Rough figures, taken from calculations and perturbed at random.

For Pbcn Mo2C(010) on P3221 SiO2(10-10) (remark: this method failed a lab check: a barrier's change between two metals on one substrate), the electron barrier at the approximate r2SCAN+rVV10 with HSE06 band edges level of theory is 2.9 eV.
With exchange and correlation described by approximate r2SCAN+rVV10 with HSE06 band edges, the electron barrier for Mo(110) in contact with zircon-type YPO₄(100) is 3.2 eV.
The predicted electron barrier for C2/m Ni3Sn4(20-1) on I41/amd HfSiO4(100) (remark: this method failed a lab check: a barrier's change between two metals on one substrate), using approximate r2SCAN+rVV10 with HSE06 band edges, is about 2.91 eV.
Note that the approximate r2SCAN+rVV10 with HSE06 band edges electron barrier for P63/mmc Pt2B(0001) on P-43m Cu3TaSe4(110) (remark: this method failed a lab check: a barrier's change between two metals on one substrate) is about 0.9 eV.
Next is NbNi₃/BP(001) (remark: this method failed its lab check), where approximate r2SCAN with HSE06 band edges puts the electron barrier at 1.5 eV.
